InGaP2 (110)–Ta2Co interface by ML-r2SCAN with HSE06 band edges (remark: this method failed a lab check) → electron injection barrier 0.8 eV
Si (111)–LaH2 interface, with interfacial Te by ML-r2SCAN with HSE06 band edges (remark: this method failed a lab check) → electron injection barrier 0.3 eV
InP (100)–ZrCu5 interface by ML-r2SCAN with HSE06 band edges (remark: this method failed a lab check) → electron injection barrier 0.2 eV
GaN (10-10)–MoP interface by ML-r2SCAN with HSE06 band edges (remark: this method failed a lab check) → electron injection barrier 0.6 eV
O-terminated diamond (111)–CoSb interface by ML-r2SCAN with HSE06 band edges (remark: this method failed a lab check) → electron injection barrier 3.8 eV
ZnO (000-1)–Ti3Cu4 interface by ML-r2SCAN with HSE06 band edges (remark: this method failed a lab check) → electron injection barrier 0.1 eV
Si (110)–ScCu interface by ML-r2SCAN with HSE06 band edges (remark: this method failed a lab check) → electron injection barrier 0.3 eV
MoNi4 on 4H-SiC(0001) by ML-r2SCAN with HSE06 band edges (remark: this method failed a lab check) → electron injection barrier 1.5 eV
F-terminated diamond (100)–PtCoO2 interface by ML-r2SCAN with HSE06 band edges (remark: this method failed a lab check) → electron injection barrier 2.0 eV
Ti5Ge3 on Si(001), with segregated F by ML-r2SCAN with HSE06 band edges (remark: this method failed a lab check) → electron injection barrier 0.4 eV
BP (001)–YPt3 interface by ML-r2SCAN with HSE06 band edges (remark: this method failed a lab check) → electron injection barrier 1.2 eV
Ca2N on ZnTe(110) by ML-r2SCAN with HSE06 band edges (remark: this method failed a lab check) → electron injection barrier 0.7 eV
Si (100)–Hf2Au interface, with interfacial Se by ML-r2SCAN with HSE06 band edges (remark: this method failed a lab check) → electron injection barrier 0.2 eV
AlGaAs2 (001)–Ti2AlN interface by ML-r2SCAN with HSE06 band edges (remark: this method failed a lab check) → electron injection barrier 0.7 eV
Ga2AsP (001)–Nb3Rh interface by ML-r2SCAN with HSE06 band edges (remark: this method failed a lab check) → electron injection barrier 1.0 eV
4H-SiC (0001)–Hf3Rh5 interface by ML-r2SCAN with HSE06 band edges (remark: this method failed a lab check) → electron injection barrier 1.4 eV
InGaP2 (001)–LaOs2 interface by ML-r2SCAN with HSE06 band edges (remark: this method failed a lab check) → electron injection barrier 0.5 eV
4H-SiC (0001)–PdSn interface by ML-r2SCAN with HSE06 band edges (remark: this method failed a lab check) → electron injection barrier 1.5 eV
CdZnTe2 (001)–ZrPt3 interface by ML-r2SCAN with HSE06 band edges (remark: this method failed a lab check) → electron injection barrier 0.8 eV
AlGaN2 (0001)–Hf3Si2 interface by ML-r2SCAN with HSE06 band edges (remark: this method failed a lab check) → electron injection barrier 0.8 eV
VB on Si(001) by ML-r2SCAN with HSE06 band edges (remark: this method failed a lab check) → electron injection barrier 0.5 eV
AlN (0001)–Ni2Ga3 interface by ML-r2SCAN with HSE06 band edges (remark: this method failed a lab check) → electron injection barrier 2.5 eV
Si (100)–CuAl interface by ML-r2SCAN with HSE06 band edges (remark: this method failed a lab check) → electron injection barrier 0.5 eV
InAlAs2 (001)–Eu interface by ML-r2SCAN with HSE06 band edges (remark: this method failed a lab check) → electron injection barrier 0.1 eV
CdS (000-1)–Hf3Si2 interface by ML-r2SCAN with HSE06 band edges (remark: this method failed a lab check) → electron injection barrier 0.4 eV
c-BN (110)–TiNi interface by ML-r2SCAN with HSE06 band edges (remark: this method failed a lab check) → electron injection barrier 3.2 eV
ZnSe (001)–NbPd3 interface by ML-r2SCAN with HSE06 band edges (remark: this method failed a lab check) → electron injection barrier 1.2 eV
Y2Au on H-terminated diamond(111) by ML-r2SCAN with HSE06 band edges (remark: this method failed a lab check) → electron injection barrier 3.6 eV
AlGaN2 (000-1)–Os interface by ML-r2SCAN with HSE06 band edges (remark: this method failed a lab check) → electron injection barrier 2.0 eV
IrSn2 on AlN(0001) by ML-r2SCAN with HSE06 band edges (remark: this method failed a lab check) → electron injection barrier 2.6 eV
diamond (100)–Hf5Ge3 interface by ML-r2SCAN with HSE06 band edges (remark: this method failed a lab check) → electron injection barrier 4.0 eV
Si (111)–Ti2Pd interface by ML-r2SCAN with HSE06 band edges (remark: this method failed a lab check) → electron injection barrier 0.3 eV